Surrogate-model predictions

With ML-estimated r²SCAN+rVV10, we obtain for BiOCl (001) [P4/nmm] deposited on ZnGa₂O₄ (110) [Fd3̄m] a work of separation of 0.33 J/m².
With ML-estimated r²SCAN+rVV10, we obtain for IrO₂ (110) [P4₂/mnm] deposited on LaZn (110) [Pm3̄m] a work of separation of 4.28 J/m².
With ML-estimated r²SCAN+rVV10, we obtain for Fm-3m Ag(110) on P-6m2 WN(10-12) a work of separation of 2.62 J/m².
Calculations on PdSb₂ (100) [Pa3̄] deposited on Li₂AgSb (100) [F4̄3m] with ML-estimated r²SCAN+rVV10 (remark: this method failed a lab check: work of separation) yield a work of separation of 1.03 J/m².
With ML-estimated r²SCAN+rVV10, we obtain for Be (101̄0) [P6₃/mmc] deposited on Fe₄N (110) [Pm3̄m] a work of separation of 4.1 J/m².
With ML-estimated r²SCAN+rVV10, we obtain for Nb₃Se₄ (101̄0) [P6₃/m] deposited on Ge (110) [Fd3̄m] (remark: this method failed a lab check: work of separation) a work of separation of 1.44 J/m².
With ML-estimated r²SCAN+rVV10, we obtain for ThS₂ (011) [Pnma] deposited on Ge (110) [Fd3̄m] a work of separation of 1.1 J/m².
Calculations on the Re (0001)/CaF₂ (111) interface with ML-estimated r²SCAN+rVV10 (remark: this method failed a lab check: a work of adhesion's change between two substrates) yield a work of separation of 0.55 J/m².
Calculations on Cu₃NbS₄ (110) [P4̄3m] deposited on Ga₂O₃ (011̄2) [R3̄c] with ML-estimated r²SCAN+rVV10 yield a work of separation of 0.75 J/m².
Calculations on GaAs (111)B [F4̄3m] deposited on BaCl₂ (001) [Pnma] with ML-estimated r²SCAN+rVV10 yield a work of separation of 0.44 J/m².
Calculations on P63/mmc Ru(10-10) on P63/mmc Ti(0001) with ML-estimated r²SCAN+rVV10 yield a work of separation of 6.09 J/m².
Calculations on Y₃TaO₇ (100) [C222₁] deposited on HfO₂ (001) [P4₂/nmc] with ML-estimated r²SCAN+rVV10 yield a work of separation of 1.43 J/m².
Calculations on PdHg (110) [P4/mmm] deposited on Bi₂O₂Se (101) [I4/mmm] with ML-estimated r²SCAN+rVV10 (remark: this method failed a lab check: work of separation) yield a work of separation of 0.72 J/m².
With ML-estimated r²SCAN+rVV10, we obtain for Fm-3m Co(110) on Pm-3n Mo3Si(111) a work of separation of 4.89 J/m².
With ML-estimated r²SCAN+rVV10, we obtain for Ru (0001) [P6₃/mmc] deposited on La₂O₂S (0001) [P3̄m1] (remark: this method failed a lab check: work of separation) a work of separation of 1.37 J/m².
Calculations on SrN₂O₆ (100) [Pa3̄] deposited on MgTe (112̄0) [P6₃mc] with ML-estimated r²SCAN+rVV10 yield a work of separation of 0.73 J/m².
Calculations on Cd (101̄0) [P6₃/mmc] deposited on RuAl₂ (111) [Fddd] with ML-estimated r²SCAN+rVV10 (remark: this method failed a lab check: work of separation) yield a work of separation of 1.93 J/m².
Calculations on CaMg₂As₂ (101̄1) [P3̄m1] deposited on Ba₂CaWO₆ (110) [I4/m] with ML-estimated r²SCAN+rVV10 yield a work of separation of 1.09 J/m².
With ML-estimated r²SCAN+rVV10, we obtain for P4/mmm NbIr(101) on R-3m MgCN2(11-20) (remark: this method failed a lab check: work of separation) a work of separation of 1.28 J/m².
Calculations on P63/mmc Hf(0001) on Fm-3m PbS(111) with ML-estimated r²SCAN+rVV10 (remark: this method failed a lab check: work of separation) yield a work of separation of 2.75 J/m².
Calculations on Ti₈Se₃ (001) [C2/m] deposited on NbSb₂ (001) [C2/m] with ML-estimated r²SCAN+rVV10 yield a work of separation of 2.77 J/m².
Calculations on Ag₃Sn (001) [Pmmn] deposited on PtCoO₂ (112̄0) [R3̄m] with ML-estimated r²SCAN+rVV10 yield a work of separation of 1.86 J/m².
With ML-estimated r²SCAN+rVV10, we obtain for P63/mmc WB2(0001) on Fm-3m HoS(100) a work of separation of 2.56 J/m².
With ML-estimated r²SCAN+rVV10, we obtain for the Ce (111)/SrF₂ (111) interface (remark: this method failed a lab check: a work of adhesion's change between two substrates) a work of separation of 0.63 J/m².